Calculated results with some random noise added

When a lithium–vacancy defect pair (Li_Zn–V_Zn) in zincite (zinc(II) oxide) is calculated with approximate hybrid DFT (HSE06), the transition level ε(−/2−) measured from the VBM is 0.81 eV.
We ran approximate hybrid DFT (HSE06) on a gallium–vacancy defect pair (Ga_In–V_O) in bixbyite indium(III) oxide in Ia-3, cubic and found that its complex binding energy for neutral pair from neutral constituents (> 0 is attractive) is 0.28 eV.
When interstitial gallium (Ga_i) in monoclinic gallium(III) oxide is calculated with approximate hybrid DFT (HSE06), the transition level ε(3+/+) measured from the VBM is 3.79 eV.
We ran approximate hybrid DFT (HSE06) on a carbon–strontium defect pair (C_O–Sr_Zr) in monoclinic zirconium dioxide and found that its transition level ε(0/−) measured from the VBM is 2.63 eV.
We ran approximate hybrid DFT (HSE06) on a fluorine–hydrogen defect pair (F_O–H_i) in monoclinic hafnia and found that its transition level ε(0/2−) measured from the VBM is 5.87 eV.
We ran approximate hybrid DFT (HSE06) on a nitrogen–yttrium defect pair (N_O–Y_Zr) in zircon-type ZrSiO4 and found that its complex binding energy for N_O′ + Y_Zr′ ⇌ (N_O-Y_Zr)′′ (> 0 is attractive) is -0.46 eV.
We ran approximate hybrid DFT (HSE06) on a gallium–nitrogen defect pair (Ga_Si–N_O) in α-quartz silicon dioxide in P3221, trigonal and found that its complex binding energy for EF = Ev + Eg/2 (> 0 is attractive) is 0.25 eV.
We ran approximate hybrid DFT (HSE06) on an arsenic–beryllium defect pair (As_Ga–Be_Ga) in zincblende gallium(III) arsenide in F-43m, cubic and found that its complex binding energy for neutral pair from neutral constituents (> 0 is attractive) is 0.96 eV.